The following values are all machine-learning estimates of the named functional's results, rather than calculations or measurements. Some random noise has been added.

With ML-estimated r²SCAN, the bulk-to-interface segregation energy for amorphous Ba<sub>0.8</sub>La<sub>0.2</sub>O<sub>1.1</sub> on Si(100) with the Pd_i defect at the interface (remark: an idealized interface; a learned potential made the glass) is -0.56 eV.
Based on ML-estimated HSE06, the complex binding energy (neutral defects, energy released on pairing) for a pair made of an Ag interstitial defect and Se at the P position in GaP (gallium monophosphide) is estimated at -0.22 eV.
Estimated binding energy (positive if they attract) (between neutral defects) for the N–In complex (N_Ge–In_Si) in zinc-blende SiGe (F-43m, no. 216, ordered alloy structure) (ML-estimated HSE06): 2.13 eV.
The entry for molybdenum disilicide-structured WSi<sub>2</sub>(001) coated with Ga(010), with 1.1e15 H atoms per square centimetre at the boundary (remark: this method has passed no lab check, and failed one on pairs that react) records the ML-estimated r²SCAN+rVV10 work of separation (relaxed, with the impurity staying on whichever surface gives the lower energy) as 1.7 J m-2.
Our ML-estimated r²SCAN+rVV10 estimate of the relaxed work of adhesion for Ni(111) on Hf-terminated orthorhombic perovskite-structured SrHfO<sub>3</sub>(101) with Cl impurities at 9.0e14 cm⁻² where the two meet (remark: this method failed a lab check: a work of adhesion's change between two substrates) is about 0.6 J m-2.
For a vanadium interstitial paired with a substitutional Mo impurity at the Ga site in gallium arsenide GaAs, we find the ML-estimated HSE06 pairing energy (neutral defects, positive means attraction) to be 1.9 eV.
In the case of the Sn-on-Si substitution at the boundary between Si(100) and a film of ScGe (remark: an idealized interface), the minimum segregation energy (interface minus semiconductor interior, at the most favourable site) from ML-estimated r²SCAN is about -0.4 eV.
In the case of sulfur incorporated on the germanium sublattice neighboring phosphorus incorporated on the germanium sublattice in zinc blende Si0.5Ge0.5 (F-43m, ordered alloy), the binding energy (positive if they attract) (between neutral defects) from ML-estimated HSE06 is 0.42 eV.
Property: bulk-to-interface transfer energy (dopant energy at the best interface site minus that in the semiconductor); system: a substitutional C atom at the boundary between Si(110) and a film of Ir<sub>2</sub>Si (Co2Si type) (remark: an idealized interface); ML-estimated r²SCAN value: -0.5 eV.
The ML-estimated r²SCAN functional places the work of separation (relaxed separated slabs minus the joined interface, per unit area, with the impurity on its preferred side) for the Cu(001)/TiSi-terminated Mn5Si3-structured Ti<sub>5</sub>Si<sub>3</sub>(10-11) interface with Cl at a dose of 9.0e14 cm^-2 (remark: not checked against measurements) at 0.4 J m-2.
ML-estimated r²SCAN+rVV10 puts the work of separation (relaxed, with the impurity staying on whichever surface gives the lower energy) for the Au(111)/SiC(110) (zinc blende type) interface after the addition of a sheet density of 1.2e15 S atoms per cm² (remark: this method failed its lab check) at about 0.63 J m-2.
